Approximate values: calculated results with some random noise added.

Next is the silica(100) (P4$_1$2$_1$2)/rhombohedral barium titanate (11$\bar{2}$0) interface, where approximate r2SCAN+rVV10 with HSE06 band edges puts the conduction offset (film less substrate) at about 2.54 eV.
Entry for R-3m MgB9N(0001) on C2/c CaGa4O7(100): approximate r2SCAN+rVV10 with HSE06 band edges conduction offset (film less substrate) = 1.47 eV.
Note that the approximate r2SCAN+rVV10 with HSE06 band edges conduction offset (film less substrate) for the rhombohedral SnSb$_2$Te$_4$(0001)/hexagonal cadmium selenide (0001)A interface is -0.59 eV.
System: the rhombohedral cesium germanium iodide (11$\bar{2}$0)/orthorhombic barium zinc fluoride (010) interface; functional: approximate r2SCAN+rVV10 with HSE06 band edges; conduction offset (film less substrate): about -1.87 eV.
If approximate r2SCAN+rVV10 with HSE06 band edges is used for the orthorhombic barium titanate (100)/tetragonal Cu$_2$CdGeTe$_4$(001) interface, the resulting conduction offset (film less substrate) is about -0.3 eV.
For the conduction offset (film less substrate) of the tin selenide (010) (Cmcm)/orthorhombic yttrium fluoride (010) interface, approximate r2SCAN+rVV10 with HSE06 band edges yields about -3.8 eV.
